Estimated by a model fitted to DFT

When the nearest-neighbour pair of a single Zr atom replacing Al and P occupying one O site in α-Al2O3 is calculated with ML-estimated HSE06 (remark: shallow levels aren't counted), the -1/-2 ionization level above the VBM is 7.59 eV. We ran ML-estimated HSE06 on C on Zr's site next to Fe on Zr's site in HfZrO4 [Pc] (an ordered alloy) and found that its stabilization energy of the pair in C_Zr(-4) + Fe_Zr(-2) → C_Zr–Fe_Zr(-6) is -0.46 eV.